README: all listed values are machine-learned estimates of what the stated method would give and should not be cited as calculations or measurements. Some random noise has been added.

Entry for the Liᵢ–Nᵢ complex in cubic Sc₂O₃ (Ia-3, #206): ML-HSE06 binding energy (neutral pair from neutral constituents, positive = bound) = 3.8 eV.
Here the binding energy (neutral defects, > 0 is attractive) for a B_i-Co_Si pair in 4H-SiC is given by ML-HSE06 as about 4.8 eV.
The value we adopt for the ML-HSE06 association energy (neutral defects, > 0 is attractive) of a vacancy of O next to Cd on Al's site in α-Al2O3 (R-3c) is 4.9 eV.
The ML-HSE06 prediction for the complex binding energy (positive means attraction) for neutral pair from neutral constituents of the Ag_Zn–Mn_i pair in zinc-blende ZnS (F-43m) is about 3.7 eV.
ML-HSE06 | a titanium–arsenic defect pair (Tiᵢ–As_Zr) in monoclinic zirconium oxide | pairing energy (positive = bound) for neutral pair from neutral constituents | 3.7 eV
With the ML-HSE06 functional, the binding energy (positive if they attract) (between neutral defects) for a C(O)-Au(i) pair in tetragonal GeO2 works out to 2.40 eV.
Q: What is the ML-HSE06 binding energy (positive if they attract) (between neutral defects) for the nitrogen interstitial complexed with a nitrogen-on-oxygen substitution in tetragonal GeO$_{2}$? A: 1.8 eV.
If ML-HSE06 is used for substitutional nitrogen on the oxygen site paired with substitutional vanadium on the germanium site in α-quartz GeO$_{2}$ (No. 152), the resulting binding energy of the complex (neutral pair from neutral constituents, positive means attraction) is about 3.5 eV.
The binding energy (positive if they attract) (between neutral defects) obtained with ML-HSE06 for a nickel-for-indium substitution neighboring a silicon-for-indium substitution in bixbyite In<sub>2</sub>O<sub>3</sub> is -0.11 eV.
If you need the complex binding energy (neutral pair from neutral constituents, positive if bound) for a Zn–Sc defect pair (Zn_Mo–Scᵢ) in molybdenite (MoS₂) (No. 194), ML-HSE06 gives 3.08 eV.
The ML-HSE06 complex binding energy for neutral defects (positive = bound) for a defect pair of a Ba substitutional on Si and an interstitial S atom (Ba$_\text{Si}$–S$_\text{i}$) in alpha-quartz O$_2$Si is 5.05 eV.
The table lists the ML-HSE06 pairing energy (isolated neutral defects minus neutral pair, positive if bound) for Br at a site normally held by S paired with Mg occupying one Mo site at nearest-neighbour distance in 1L MoS2 as about 2.42 eV.
Our ML-HSE06 estimate of the binding energy Eb (isolated defects minus complex) for neutral pair from neutral constituents for the Fe_i-Pt_i associate in wurtzite ZnO (P6_3mc) is about 1.2 eV.
Density functional theory with ML-HSE06 puts the pair binding energy for neutral pair from neutral constituents (> 0 is attractive) for the complex formed by Ru at an interstitial site and S at an interstitial site in 3C-carborundum (F-43m, no. 216) at 2.7 eV.
